Machine-learning estimates, not calculations

hafnon, HfSiO4, S in interstitial configuration, q = 0
functional: surrogate HSE06
migration barrier: 0.64 eV

rhombohedral YOF, Ca in interstitial configuration, q = +2
functional: surrogate HSE06
migration barrier: 1.9 eV

α-quartz SiO$_{2}$ (space group P3$_{2}$21), interstitial vanadium diffusion, +3 charge state
functional: ML-estimated DFT-HSE06
migration barrier: 0.63 eV

β-Ga2O3, vacancy-assisted Ag on Ga sites (with V_Ga), q = -5
functional: ML-predicted HSE06
kinetic barrier to long-range diffusion: 1.95 eV